ML estimates for real and hypothetical materials (not simulated directly):

Ga₃Cd₃Sb₃Se₂S in R3m, temp. 300 K
functional: ML-r2SCAN+rVV10
isotopically pure lattice thermal conductivity: 7.2 W/(m K)

HfZr2Cl in C2/c, (33-1) surface
functional: ML-DFT (r2SCAN)
work function: 3.54 eV

CaBeTe2 in Pmn21, Be on Ca's site, in the growth that favours it most
functional: ML-r2SCAN+rVV10 with HSE06 band edges
remark: further charges may be stable
formation energy with Fermi level in mid gap: 0.58 eV

Sb3O4Cl in P2/c
functional: ML-DFT (r2SCAN)
electronic permittivity: 4.74

ZrNi₅Si in P4/mmm
functional: ML-DFT (r2SCAN)
formation energy: -0.43 eV per atom

Cd₃CoS₄ in P6̄2m
functional: ML-r2SCAN+rVV10
remark: without LO-TO splitting
highest zone-center phonon: 320 cm⁻¹

Au₄Pd₅Tb in P4/m
functional: ML-DFT (r2SCAN)
phonon-limited resistivity at 300 K: 9.6 μΩ cm

a-As₅₃S₂₈Se₁₉
functional: ML-DFT (r2SCAN)
remark: a learned potential made the glass
static dielectric constant: 10.5